Estimates for ideal, clean interfaces

1. Fd3̄m La₂Zr₂O₇(110)/R3̄m Sr₃P₂O₈(011̄2) interface: ML-r²SCAN+rVV10 work of separation per unit area 1.04 J m-2
2. K(110)–ε-TaN-type TaN(101̄1) interface: ML-r²SCAN+rVV10 (remark: this method has passed no lab check, and failed one on pairs that react) interface separation energy 1.14 J m-2